Predictions of a model fitted to DFT for possibly hypothetical materials (not simulated directly).

When CuAu(101) in contact with orthorhombic perovskite-structured LaGaO3(120) is calculated with ML-r²SCAN+rVV10 with HSE06 band edges, the φ_Bn is 2.69 eV.

When Re(0001) on HfO2(100) (polar orthorhombic hafnia structure) is calculated with ML-r²SCAN+rVV10 with HSE06 band edges, the φ_Bn is 2.09 eV.

We ran ML-r²SCAN+rVV10 with HSE06 band edges on Ru(0001) in contact with wurtzite-structured BeO(11−20) and found that its φ_Bn is 5.32 eV.

We ran ML-r²SCAN+rVV10 with HSE06 band edges on Ni(001) in contact with fluorite-structured CeO2(111) and found that its φ_Bn is 0.82 eV.

When CuZn(110) on Sc2Si2O7(110) (thortveitite structure) is calculated with ML-r²SCAN+rVV10 with HSE06 band edges, the φ_Bn is 1.94 eV.

We ran ML-r²SCAN+rVV10 with HSE06 band edges on Ta(110) in contact with wolframite-structured InTaO4(−111) and found that its φ_Bn is 1.42 eV.

When Ag(111) in contact with rock salt-structured LiCl(001) is calculated with ML-r²SCAN+rVV10 with HSE06 band edges, the φ_Bn is 3.91 eV.

When Pd(111) on CaWO4(112) (scheelite structure) is calculated with ML-r²SCAN+rVV10 with HSE06 band edges, the φ_Bn is 2.00 eV.

We ran ML-r²SCAN+rVV10 with HSE06 band edges on TiN(001) in contact with orthorhombic perovskite-structured LaInO3(100) and found that its φ_Bn is 0.78 eV.

When Au(001) in contact with rock salt-structured CaO(110) is calculated with ML-r²SCAN+rVV10 with HSE06 band edges, the φ_Bn is 2.82 eV.

We ran ML-r²SCAN+rVV10 with HSE06 band edges on CuZn(110) in contact with rock salt-structured MgO(110) and found that its φ_Bn is 3.05 eV.

We ran ML-r²SCAN+rVV10 with HSE06 band edges on RuAl(110) in contact with zircon-structured HfSiO4(100) and found that its φ_Bn is 2.71 eV.

When In(101) in contact with rutile-structured MgF2(101) is calculated with ML-r²SCAN+rVV10 with HSE06 band edges, the φ_Bn is 2.68 eV.

We ran ML-r²SCAN+rVV10 with HSE06 band edges on Fe(110) in contact with ilmenite-structured MgTiO3(0001) and found that its φ_Bn is 1.05 eV.

We ran ML-r²SCAN+rVV10 with HSE06 band edges on Au(001) in contact with rutile-structured SnO2(110) and found that its φ_Bn is -0.04 eV.

When Al3Sc(111) in contact with TiO2(001) (anatase type) is calculated with ML-r²SCAN+rVV10 with HSE06 band edges, the φ_Bn is -0.01 eV.

We ran ML-r²SCAN+rVV10 with HSE06 band edges on Ta(110) in contact with rutile-structured SnO2(101) and found that its φ_Bn is -0.31 eV.

We ran ML-r²SCAN+rVV10 with HSE06 band edges on Re(0001) in contact with zircon-structured YPO4(100) and found that its φ_Bn is 3.59 eV.

We ran ML-r²SCAN+rVV10 with HSE06 band edges on Ca(111) in contact with In2O3(0001) (corundum type) and found that its φ_Bn is -0.74 eV.

When W(110) in contact with ilmenite-structured MgTiO3(0001) is calculated with ML-r²SCAN+rVV10 with HSE06 band edges, the φ_Bn is 0.63 eV.

When Pb(001) in contact with monoclinic tungsten trioxide-structured WO3(−101) is calculated with ML-r²SCAN+rVV10 with HSE06 band edges, the φ_Bn is 0.08 eV.

We ran ML-r²SCAN+rVV10 with HSE06 band edges on Sb(0001) in contact with lithium niobate-structured LiTaO3(10−10) and found that its φ_Bn is 1.78 eV.

We ran ML-r²SCAN+rVV10 with HSE06 band edges on Cd(0001) on InTaO4(−111) (wolframite structure) and found that its φ_Bn is 1.79 eV.

When Cd(0001) in contact with spinel-structured MgAl2O4(001) is calculated with ML-r²SCAN+rVV10 with HSE06 band edges, the φ_Bn is 3.00 eV.